| Formula | Space group | Case | Functional | Remark | Result |
|---|---|---|---|---|---|
| C22H26CaCl2N6O12 | P-1 | - | ML-DFT-HSE06 | - | estimated Eg 3.57 eV |
| BiAuZn2 (1 0 0) surface | I4/mmm | - | ML-RPBE | - | RPBE ΔE_ads(*O) 0.53 eV |
| Si10H15N3O8 | P1 | - | ML-r2SCAN+rVV10 | - | estimated Eg 5.80 eV |
| Al2Zn2PN5 (3 1 0) surface | Cc | - | ML-r2SCAN+rVV10 | - | IP 5.23 eV |
| LaxY1−xScO3 (x = 0.5)/La0.5Bi0.5Sc0.5Lu0.5O3 heterojunction (substrate: Ba0.5Pb0.5Zr0.5Ge0.5O3(001)) | - | - | an ML model of a dielectric-dependent hybrid + spin-orbit coupling | this method failed a lab check | conduction band offset Ec(La0.5Bi0.5Sc0.5Lu0.5O3) − Ec(La0.5Y0.5ScO3) -1.52 eV |
| Co2FeSi (100)/copper germanium selenide (010) | - | - | ML-r2SCAN+rVV10 | this method failed a lab check | separation work 2.75 J/m^2 |
| TcIrLa | Imma | - | ML-DFT-r2SCAN | - | elastic shear modulus 32.5 GPa |
| amorphous 86.4GeO2-13.6Ta2O5 (mol%) | - | - | ML-DFT-r2SCAN | a learned potential made the glass | energy of formation per atom -2.33 eV atom⁻¹ |
| Ag6V2C (10-13) surface | P-3m1 | - | ML-DFT-r2SCAN | - | surface energy per unit area 1.14 J/m^2 |
| Na9SbAs2Se12 | P31m | - | ML-r2SCAN+rVV10 | - | isotope-pure κph at T = 300 K, averaged over directions (BTE, r2SCAN) 0.45 W m⁻¹ K⁻¹ |
| Fe7Sc4Ge6 | Fm-3c | - | ML-DFT-r2SCAN | - | estimated Eg 0.00 eV |
| Sc16Ag4IrRu | P-62c | - | ML-PBEsol + spin-orbit coupling | - | bulk resistivity at room temperature 209 μΩ cm |
| Y3ScO6 | Cmc21 | Rh on Sc's site | ML-r2SCAN with HSE06 band edges | further charges may be stable | E(+/0) - E_VBM 1.71 eV |
| Bi2Pt2O7 | C2/m | (010) surface, from the bulk band edges | ML-DFT-HSE06 | - | IP 5.32 eV |
| Ga2AsSb (110) covered by Yb3Si5 | - | - | ML-DFT-r2SCAN | - | specific interfacial energy 0.19 J/m^2 |
| body-centered cubic tungsten | - | dilute Pd impurity | ML-DFT-r2SCAN | - | heat of solution with respect to the pure elemental solute 1.48 eV |
| CaGaO(BO3) | Ccc2 | Mg on Ga's site, in the growth that favours it most | ML-r2SCAN with HSE06 band edges | further charges may be stable | formation energy with the Fermi level at midgap 1.32 eV |
| Co3Nb/hafnium silicate interface | - | - | ML-DFT-r2SCAN | a learned potential made the glass | unrelaxed W_sep 1.57 J/m^2 |
| NbCa7Si2N9 (1 0 1) surface | P21/m | from the bulk band edges | ML-DFT-r2SCAN | - | IP 3.21 eV |
| CaLiSb | Pnma | - | ML-r2SCAN+rVV10 | - | isotope-pure κph at T = 300 K, averaged over directions (BTE, r2SCAN) 4.5 W m⁻¹ K⁻¹ |
| Nb6Ti7 | R-3m | - | ML-DFT-r2SCAN | - | elastic shear modulus 29.7 GPa |
| 1L-ZrS3 on a platinum ditelluride electrode | - | - | ML-r2SCAN+rVV10 | - | unrelaxed work of adhesion 0.30 J/m^2 |
| Al2SnO4 | Pmm2 | - | ML-DFT-r2SCAN | - | ε∞ (r2SCAN) 3.49 |
| OsP2 | Pnnm | at 300 K | ML-DFT-r2SCAN | - | kL (no isotope scattering) 49 W m⁻¹ K⁻¹ |
| YCu5 (0001)/Bi2MoO6 (110) | - | - | ML-r2SCAN+rVV10 | this method failed a lab check | separation work 1.89 J/m^2 |
| amorphous O66H34 at 1.817 g/cm³ | - | - | ML-r2SCAN+rVV10 | a learned potential made the glass | ΔE_form -0.95 eV atom⁻¹ |
| LuCd2BiSe5 | Amm2 | - | ML-r2SCAN+rVV10 | - | ΔHf -0.98 eV atom⁻¹ |
| AuCu3 on Ge(110) | - | - | ML-r2SCAN with HSE06 band edges | this method failed a lab check | ΦBn 0.59 eV |
| amorphous 52TeO2-48SiO2 (mol%) | - | - | ML-DFT-r2SCAN | a learned potential made the glass | total dielectric constant (electronic + ionic) 10.7 |
| BiAgF4 | I41md | - | ML-DFT-r2SCAN | - | elastic shear modulus 10.8 GPa |
| Mg3(AsO4)2 | P21/c | (011) surface | ML-DFT-r2SCAN | - | IP 7.74 eV |
| 1L-GaS on a vanadium diselenide electrode | - | - | ML-r2SCAN+rVV10 with HSE06 band edges | this method failed a lab check | ΦBn 1.58 eV |